Surrogate-model predictions

A titanium–niobium defect pair (Ti(Hf)–Nb(Hf)) in monoclinic HfO2 (P21/c) was studied in ML-predicted HSE06 hybrid DFT, where its binding energy of the complex ((Nb(Hf)-Ti(Hf))^0 formed from Nb(Hf)^1+ + Ti(Hf)^1-, > 0 is attractive) equals 0.34 eV.

Within estimated HSE06 hybrid DFT, a nitrogen–lithium defect pair (N(i)–Li(Al)) in sapphire (Al2O3) is found to have a binding energy of the complex ((Li(Al)-N(i))^1- formed from Li(Al)^2- + N(i)^1+, > 0 is attractive) of 1.73 eV.

Within ML-predicted HSE06 hybrid DFT, a gallium–carbon defect pair (Ga(C)–C(Si)) in 4H-SiC is found to have a binding energy of the complex ((C(Si)-Ga(C))^2+ formed from C(Si)^0 + Ga(C)^2+, > 0 is attractive) of 2.11 eV.

A phosphorus–chromium defect pair (P(Si)–Cr(Si)) in diamond cubic Si (Fd-3m) was studied in ML-HSE06 hybrid DFT, where its binding energy of the complex ((Cr(Si)-P(Si))^1+ formed from Cr(Si)^0 + P(Si)^1+, > 0 is attractive) equals 0.49 eV.

Within surrogate HSE06 hybrid DFT, an iron–beryllium defect pair (Fe(Al)–Be(Al)) in 2H-AlN is found to have a binding energy of the complex ((Be(Al)-Fe(Al))^1- formed from Be(Al)^1- + Fe(Al)^0, > 0 is attractive) of 0.11 eV.

Within estimated HSE06 hybrid DFT, a nickel–lithium defect pair (Ni(i)–Li(i)) in wurtzite GaN (P63mc) is found to have a binding energy of the complex (neutral pair from neutral constituents, > 0 is attractive) of 0.22 eV.

Within surrogate HSE06 hybrid DFT, an oxygen–iron defect pair (O(i)–Fe(i)) in baddeleyite (ZrO2) is found to have a binding energy of the complex (Fermi level at the host's own trapped hole's level, > 0 is attractive) of -1.12 eV.

A silicon–hafnium defect pair (Si(Ga)–Hf(Ga)) in β-Ga2O3 (C2/m) was studied in ML-predicted HSE06 hybrid DFT, where its binding energy of the complex (neutral pair from neutral constituents, > 0 is attractive) equals -0.28 eV.